Machine-learning estimates, not calculations

Q: What does surrogate r2SCAN+rVV10 give for the orthorhombic PrScO3(100)/tetragonal InGaSb2(100) [zincblende (110)] interface?
A: The separation work is 0.68 J m-2.

Q: What does surrogate r2SCAN+rVV10 give for the orthorhombic MgSiN2(010)/cubic antiperovskite K3AuO(100) interface?
A: The separation work is 0.71 J m-2.